Every entry in this file is a machine-learned estimate of what the listed functional would return, not a calculated or measured result. Some random noise has been added.

With the ML-HSE06 hybrid DFT functional, the binding energy (positive if they attract) (between neutral defects) for a Pt_i-S_Ge pair in zinc-blende Si0.5Ge0.5 (an ordered alloy) works out to 1.29 eV.
Result for the defect in Ge made by adding one Ru atom in an interstitial position to a vacancy decorated with one Te on adjacent substitutional sites (remark: all defects neutral), ML-HSE06 hybrid DFT level, binding energy of the added interstitial: about 3.24 eV.
Checked the ML-HSE06 hybrid DFT complex binding energy (neutral defects, energy cost of separating the pair) for the (Ru_{Si} + Ba_{Si}) complex in zinc-blende SiGe (ordered mixed crystal) and got 0.8 eV.
For a complex of Pt in an interstitial position and Pt in an interstitial position in zinc blende SiGe (alloy with ordered site occupancy), ML-HSE06 hybrid DFT gives the binding energy (neutral pair from neutral constituents, energy cost of separating the pair) as 0.8 eV.
The ML-HSE06 hybrid DFT result for the binding energy Eb for neutral defects (energy released on pairing) of a C–B defect pair (C_i–B_Ge) in zincblende Si0.5Ge0.5 (modeled as an ordered alloy) is 2.19 eV.
Modelling a nearest-neighbor Ru$_\text{i}$–Sc$_\text{i}$ pair in zinc-blende SiGe (ordered alloy) with ML-HSE06 hybrid DFT, one finds that the pairing energy (neutral defects, energy released on pairing) is 1.3 eV.
The pairing energy for neutral defects (positive = bound) that ML-HSE06 hybrid DFT assigns to Zr in an interstitial position paired with a Zr-for-Si substitution in zinc-blende SiGe (chemically ordered alloy) is 1.3 eV.
Checked the ML-HSE06 hybrid DFT binding energy (positive if they attract) (between neutral defects) for the Li–Fe complex (Li_Si–Fe_i) in elemental silicon and got about 2.3 eV.
ML-HSE06 hybrid DFT | diamond-cubic germanium (Fd-3m) containing an extra Ni atom between lattice sites attached to the dopant-decorated vacancy Al3V | incremental binding energy (separate cluster and interstitial minus the combined complex, all neutral) | 2.5 eV
For the binding energy (positive if they attract) (between neutral defects) of Br on Ge's site next to vanadium on Si's site in zinc-blende SiGe (F-43m, an ordered alloy), ML-HSE06 hybrid DFT yields 1.68 eV.
[ML-HSE06 hybrid DFT] The vacancy-dopant cluster binding energy (amount by which the neutral cluster lies below all its isolated neutral parts) for the BP3V complex in diamond cubic silicon (No. 227) is 6.1 eV.
